These calculated values have been blurred a little, so none is exact

formula & space group & system & functional & remark & (0/-2) transition level below the conduction band [eV] \\
\hline
monoclinic ZrO2 & P21/c & Ca on Zr's site next to Hf on Zr's site & approximate HSE06 hybrid DFT & the host may rearrange around Ca_Zr–Hf_Zr(0) & 3.56 \\